About these data: all values are estimated by a machine-learned model of the named method and are neither calculated nor measured. Some random noise has been added.

In the case of Au(111) on TaSi2(11-21) (C40 structure) with Cr at a coverage of 0.75 ML where the two meet (remark: not checked against measurements), the relaxed work of adhesion from ML-estimated r2SCAN is 3.0 J/m2.
This section concerns interstitial Zr and the V_S defect on neighbouring sites in bulk 2H-MoS2 (remark: all defects neutral), whose binding energy in ML-estimated HSE06 is about 2.0 eV.
ML-estimated r2SCAN | Mg occupying one Si site sitting between the Gd3Si5 film and the Si(110) surface (remark: an idealized interface) | best-site segregation energy (interface minus semiconductor interior) | about -2.94 eV
Our ML-estimated HSE06 estimate of the defect-pair binding energy for substitutional W on the Si site and B substituting for Si in adjacent positions in the SiGe (F-43m) lattice (remark: all defects neutral) is 0.2 eV.
Result for an interface holding 11.5 atoms of Cl per square nanometre between Al(111) and B-ended ZrB2(0001) (aluminium diboride structure) (remark: this method has passed no lab check, and failed one on pairs that react), ML-estimated r2SCAN+rVV10 level, relaxed film-substrate work of separation: 0.6 J/m².
Here the interfacial work of separation for the Mo(110)/tetragonal zirconia-type ZrO2(001) interface with S at a dose of 7.7e14 cm^-2 (remark: not checked against measurements) is given by ML-estimated r2SCAN as about 0.1 J/m².
ML-estimated r2SCAN predicts the separation energy per unit area (after relaxation, impurity kept on the side that minimizes the energy) for Fe(110) on Pd-ended delafossite-type PdCoO2(0001) with 1.3e15 Cl atoms per square centimetre where the two meet (remark: not checked against measurements) to be 1.89 J/m2.
For the trapping energy (energy released when the neutral cluster binds one more neutral interstitial) for an extra Co atom between lattice sites attached to a monovacancy with four Ga substituted in its first shell in Ge, the ML-estimated HSE06 value is 2.1 eV.
The short answer is that the ML-estimated HSE06 defect binding energy (pair and separate parts all uncharged, positive means bound) for the centre in Si2N2O (Cmc21) resulting from the capture of the Cu_i defect by a vacancy left by a missing O atom is about 2.37 eV.
For a system consisting of the interface between Ir(111) and O-ended PtCoO2(0001) (delafossite structure) containing 0.71 ML of C (remark: this method has passed no lab check, and failed one on pairs that react), the ML-estimated r2SCAN+rVV10 relaxed work of separation (impurity left on the energetically preferred surface) is 1.2 J/m².
In the case of one N atom in an interstitial position at the plane of contact between amorphous ErLaO3 and Si(001) (remark: an idealized interface; a learned potential made the glass), the segregation energy (minimum dopant energy over interface sites minus its energy within the semiconductor) from ML-estimated r2SCAN is -2.1 eV.
